ML-HSE06 + spin-orbit coupling gives an In0.25Al0.75As0.3125P0.6875/AlP0.4375As0.5625 heterostructure on a (001) InP substrate (remark: this method failed a lab check) a valence band offset Ev(In0.25Al0.75As0.3125P0.6875) − Ev(AlAs0.5625P0.4375) of 0.00 eV.
ML-HSE06 + spin-orbit coupling predicts that In0.1875Al0.625Ga0.1875P/GaAs0.5Sb0.5 on In0.75Al0.25As(001) (remark: this method failed a lab check) has a valence band offset Ev(In0.1875Al0.625Ga0.1875P) − Ev(GaAs0.5Sb0.5) of -0.79 eV.